Estimated by a model fitted to DFT

Within ML-predicted HSE06, the O_C-V_C pair in the 0 charge state in C (diamond-cubic) is found to have a migration energy of 6.22 eV.
The 1NN complex of substitutional Na on the Ti site with Lu at a site normally held by Ti in anatase TiO2 (space group I41/amd) was studied in ML-estimated HSE06, where its binding energy (positive if they attract) (Lu_Ti(-1) + Na_Ti(0) → Lu_Ti–Na_Ti(-1)) equals 0.23 eV.
Substitutional zirconium on the silicon sublattice beside calcium at a silicon site in α-quartz SiO2 was studied in surrogate HSE06, where its binding energy (positive if they attract) (Ca_Si(-1) + Zr_Si(0) → Ca_Si–Zr_Si(-1)) equals 0.48 eV.
O_Te bound to a nearest-neighbour Te vacancy in the 0 charge state in ZnTe (space group F-43m) (zinc-blende) was studied in estimated r2SCAN, where its migration barrier equals 2.02 eV.
Within estimated HSE06, a nearest-neighbor pair of interstitial H and interstitial Fe in 4H-SiC (space group P63mc) (remark: shallow levels aren't counted) is found to have a ε(0/-1) above the valence band maximum of 2.97 eV.
Within ML-estimated HSE06, the +6 state of diffusing Mo interstitials in ZrO2 (space group P21/c) (monoclinic) is found to have a migration enthalpy of 2.2 eV.
Within ML-predicted HSE06, a single As atom replacing O as a nearest neighbour of an extra F atom between lattice sites in θ-Al2O3 (space group C2/m) (remark: shallow levels aren't counted) is found to have a transition level above valence band (-1/-2) of 3.97 eV.
Within ML-HSE06, a complex of gallium replacing a silicon atom and zinc replacing a germanium atom in SiGe, ordered as zinc blende (the real alloy is random) (remark: shallow levels aren't counted) is found to have a transition level for -2/-3 relative to the VBM of 0.55 eV.
Within ML-predicted HSE06, F on O's site next to interstitial Cu in monoclinic HfO2 (space group P21/c) (remark: shallow levels aren't counted) is found to have a transition level for 0/-2 relative to the VBM of 5.37 eV.
Within estimated HSE06, a Ga_Zr substitution next to a F_i interstitial in zircon (ZrSiO4) is found to have a binding energy (positive if they attract) (between neutral defects) of 1.5 eV.
Within estimated HSE06, an interstitial Fe atom paired with the Sc-on-Zn substitution at nearest-neighbour distance in crystalline InGaZnO4, with Ga and Zn ordered in rows is found to have a binding energy (positive if they attract) (Sc_Zn(+1) + Fe_i(+1) → Sc_Zn–Fe_i(+2)) of -0.31 eV.
The C_N-Re_Al pair in wurtzite AlN was studied in ML-estimated HSE06 (remark: shallow levels aren't counted), where its transition level for +1/0 relative to the VBM equals 3.07 eV.
Within estimated HSE06, As at an In site next to an As atom occupying an In site in bixbyite In2O3 (space group Ia-3) is found to have a charge-neutral pair binding energy of 0.66 eV.
P on the Ga site paired with a Ti atom occupying a Ga site in wurtzite GaN was studied in surrogate HSE06, where its binding energy (positive if they attract) (P_Ga(0) + Ti_Ga(0) → P_Ga–Ti_Ga(0)) equals 0.56 eV.
Pd in interstitial configuration with charge 0 in zinc-blende GaAs was studied in ML-predicted r2SCAN, where its kinetic barrier to long-range diffusion equals 0.35 eV.
The Pd_Si-Pd_Si pair in c-Si was studied in ML-predicted HSE06, where its binding energy (positive if they attract) (Fermi level at mid-gap) equals 1.27 eV.